# Learned estimates of DFT results for materials that may not exist

SiAs4Se8 (space group P-4), neutral Se monovacancy, Se-rich regime by ML-r2SCAN+rVV10 → formation enthalpy 1.09 eV
Mo2Nd2O9 (space group P2_1/c) by ML-DFT (r2SCAN) → effective mass of a hole (m*h) 8.2 m_e
Al2TiCa5O10(112) (space group P-4m2), from the bulk band edges by ML-DFT (r2SCAN) → ionization potential 4.55 eV
Mn3Ga2Si3O12 (space group Pnma), neutral O vacancy, O-rich by ML-r2SCAN+U → formation enthalpy 5.43 eV